Surrogate-model predictions

| crystal | system | functional | remark | transition level above valence band (0/-1) [eV] |
|---|---|---|---|---|
| polar orthorhombic HfO2 | complex of Al at a Hf site and a Co interstitial | ML-HSE06 | shallow levels aren't counted | 4.58 |